# Neural-network predictions for possibly hypothetical materials (not first-principles results)

We ran ML-r2SCAN on the gallium titanium oxide Ga<sub>5</sub>TiO<sub>4</sub> [P-1] and found that its predicted energy band gap is 0.00 eV. When the (010) surface of MgTi3Be2Ag6S12 [Pmm2] is calculated with ML-r2SCAN, the valence band maximum below the vacuum level is 5.98 eV. We ran ML-r2SCAN+U+rVV10 on BaMn2Br2F4 [R3] and found that its effective hole mass is 5.3 m_0. When the cesium sodium manganese oxide Cs<sub>2</sub>NaMnO<sub>4</sub> [P2<sub>1</sub>/m] (at 300 K) is calculated with ML-r2SCAN+U, the isotopically pure lattice thermal conductivity is 0.82 W/mK. We ran ML-r2SCAN on the thorium tin oxide ThSn<sub>2</sub>O<sub>4</sub> [I4/mmm] and found that its formation enthalpy is -2.42 eV/atom. We ran ML-r2SCAN+rVV10 on Tl(0001) on C-ended Ti3AlC(111) (antiperovskite structure) (remark: this method failed a lab check) and found that its work of separation W<sub>sep</sub> is 1.58 J m-2. We ran ML-r2SCAN with HSE06's shift on a-Bi<sub>10</sub>Se<sub>54</sub>S<sub>36</sub> (remark: a learned potential made the glass; this method failed a lab check) and found that its predicted Tauc gap energy E<sub>T</sub> is 1.49 eV. We ran ML-HSEsol on Al<sub>4</sub>GeS<sub>8</sub> [R3m] and found that its ε<sub>s</sub> is 11.3. We ran ML-r2SCAN+rVV10 on Sc3Nb3Sn3Os8 [P3m1] and found that its formation enthalpy is -0.34 eV/atom. We ran an ML model of a dielectric-dependent hybrid with spin–orbit coupling on an YInO<sub>3</sub>/BaTiO<sub>3</sub> heterostructure (substrate: Ba<sub>0.5</sub>Ca<sub>0.5</sub>Sn<sub>0.75</sub>Ti<sub>0.25</sub>O<sub>3</sub>(001)) (remark: this method failed a lab check) and found that its E<sub>c</sub>(BaTiO<sub>3</sub>) - E<sub>c</sub>(YInO<sub>3</sub>) is -1.50 eV. We ran ML-r2SCAN+rVV10 with HSE06 band edges on Cu<sub>3</sub>Au (111) on an Al-terminated LiAlO<sub>2</sub> (101) substrate and found that its E<sub>c</sub> − E<sub>F</sub> at the interface is 3.36 eV. When a-Ge<sub>45</sub>As<sub>3</sub>Se<sub>52</sub> is calculated with ML-r2SCAN+rVV10 (remark: a learned potential made the glass), the formation energy per atom (E<sub>form</sub>) is -0.13 eV/atom. When amorphous 71.3WO<sub>3</sub>-14.9K<sub>2</sub>O-13.8SnO<sub>2</sub> (mol%) is calculated with ML-r2SCAN (remark: a learned potential made the glass), the ε(0) is 9.4. We ran ML-r2SCAN, quasi-harmonic to first order on the Al-Zn-Ga-Ir compound AlZn<sub>2</sub>Ga<sub>2</sub>Ir [R3c] and found that its r2SCAN-calculated average linear thermal expansivity at room temperature is 13.9 ppm/°C. We ran ML-HSE06 on Mn3Te2Mg2 [C2/m] and found that its predicted energy band gap is 0.74 eV. We ran ML-r2SCAN with hybrid band edges on a-NbO<sub>1.82</sub>N<sub>0.45</sub> on SiGe (remark: a learned potential made the glass; this method failed a lab check) and found that its E<sub>c</sub>(Nb<sub>1</sub>O<sub>1.82</sub>N<sub>0.45</sub>) - E<sub>c</sub>(SiGe) is 0.17 eV. When a Ho substitutional on Y (Ho<sub>Y</sub>) in YSF [P4/nmm] (in the growth that favours it most) is calculated with ML-r2SCAN with HSE06 band edges (remark: further charges may be stable), the formation energy with the Fermi level at midgap is 0.12 eV. When the scandium cadmium telluride Sc<sub>6</sub>CdTe<sub>2</sub> [P-62m] is calculated with ML-r2SCAN+rVV10, the incompressibility is 74 GPa. We ran ML-r2SCAN+rVV10 on AuCuPu<sub>2</sub>Na<sub>2</sub>S<sub>6</sub> [P4/nbm] and found that its electron effective mass m* is 8.4 m_0. We ran an ML model of a dielectric-dependent hybrid with spin–orbit coupling on a β-AlIn<sub>x</sub>Ga<sub>1−x</sub>O<sub>3</sub> (x = 0.5)/β-(Al<sub>x</sub>Ga<sub>1−x</sub>)<sub>2</sub>O<sub>3</sub> (x = 0.375) heterostructure (substrate: β-In<sub>0.5</sub>Ga<sub>1.5</sub>O<sub>3</sub>(−201)) (remark: this method failed a lab check) and found that its E<sub>c</sub>(β-Al<sub>0.75</sub>Ga<sub>1.25</sub>O<sub>3</sub>) - E<sub>c</sub>(β-AlIn<sub>0.5</sub>Ga<sub>0.5</sub>O<sub>3</sub>) is 0.06 eV. When phosphorus dissolved at low concentration in Nb [P6<sub>3</sub>/mmc] is calculated with ML-r2SCAN, the solution energy E<sub>sol</sub> (elemental solute reference) is -1.47 eV. We ran ML-HSE06 on an Y-on-Sr antisite (Y<sub>Sr</sub>) in YSrSbTe [R3m] (remark: further charges may be stable) and found that its charge-state transition level (0/+1) referenced to the VBM is 0.72 eV. We ran ML-r2SCAN+rVV10 on the (10-10) surface of ordered AlTe<sub>0.5</sub>Se<sub>0.5</sub> [P6<sub>3</sub>mc] and found that its valence band maximum below the vacuum level is 5.31 eV. When the (100) surface of yttrium platinum nitride YPt<sub>2</sub>N<sub>4</sub> [P4<sub>2</sub>/mnm] is calculated with ML-r2SCAN, the specific surface energy is 1.11 J m-2.